C₁₂H₈Cl₂N₂O₂Ta (Pc) was studied in ML-r2SCAN+rVV10, where its hole effective mass equals 10 m_0.
Ag(001) on Mo-ended Mo3Si(001) (A15 structure) was studied in ML-r2SCAN+rVV10 (remark: this method failed a lab check), where its separation work equals 2.5 J/m².
Within ML-r²SCAN, the Cu/amorphous SiO₂ interface (remark: a learned potential made the glass) is found to have a work of separation with slabs frozen at the interface geometry of 0.5 J/m².
The (110) surface of Ti4Re3Ni (P4/mmm) was studied in an ML model of the study of adsorption in HSE06+D4 (starting from r2SCAN's structures), where its adsorption energy ΔE_O calculated with HSE06+D4 equals -2.7 eV.
A neutral C vacancy in titanium dicarbide (Cmcm) (C-rich growth conditions) was studied in ML-r²SCAN, where its defect formation energy equals 0.2 eV.
BiCa₆Cs₃Te₂Br₈ (I4/mmm) was studied in ML-r2SCAN+rVV10, where its hole effective mass equals 0.8 m_0.
A N-on-As substitution in LaSrAsSe (R3m) was studied in ML-r2SCAN+rVV10 with HSE06 band edges (remark: further charges may be stable), where its acceptor ionization energy (-/0) equals 1.6 eV.
La2Cu4ZnSi3 (P-4m2) was studied in ML-r²SCAN, where its incompressibility equals 108 GPa.
Within ML-r2SCANh, HCsTl₂O₄ (I-4) (remark: without LO-TO splitting) is found to have a maximum zone-center phonon frequency (no LO-TO splitting) of 2260 cm-1.
Within ML-r²SCAN, a PdCu/CdS (000-1) stack is found to have an interface energy per unit area of 0.7 J/m².
Al₁₇Hf₁₀.₆Lu₅.₇Sc₄.₅O₆₂.₁ glass was studied in ML-r²SCAN (remark: a learned potential made the glass), where its static dielectric constant ε0 equals 14.
Within ML-r²SCAN, K₃SrB₂O₆ (P-3m1) is found to have an incompressibility of 48 GPa.
Within ML-r2SCAN with HSE06 band edges, the H interstitial in BeCsP (P6₃/mmc) (growth conditions giving the lowest defect formation energy) (remark: further charges may be stable) is found to have a formation energy with the Fermi level at midgap of 1.1 eV.
Within ML-r2SCAN+rVV10, a (100) slab of C₆H₈ClKN₂ (C2/c) is found to have a γ_surf of 0.1 J/m².
Sc3CoC4 on AlSb(110) was studied in ML-r2SCAN with HSE06 band edges (remark: this method failed a lab check), where its n-type Schottky barrier height equals 0.8 eV.
Within an ML model of the study of adsorption in HSE06 (starting from r2SCAN's structures), a (010) slab of Ni₁₁Sc₃Mg₂La (Cmmm) is found to have an E_ads(N) from HSE06 of -0.8 eV.